Machine-learning estimates, not calculations

surrogate HSE run on HfZrO₄ (HZO) in No. 7, B–Si defect pair (B_Zr–Si_Hf), ordered alloy (remark: shallow levels aren't counted) finished: double donor level (2+/+) above E_v = 0.77 eV
surrogate HSE run on monoclinic zirconia, As–Sr defect pair (As_O–Sr_Zr) (remark: shallow levels aren't counted) finished: donor level (+/0) above E_v = 2.59 eV
ML-estimated HSE run on diamond cubic Si in Fd-3m, interstitial Co next to interstitial Fe (remark: shallow levels aren't counted) finished: double donor level (2+/+) above E_v = 0.27 eV
ML-HSE run on sapphire (alumina), C–Cu defect pair (C_O–Cuᵢ) (remark: shallow levels aren't counted) finished: transition level (-/3-) above E_v = 8.07 eV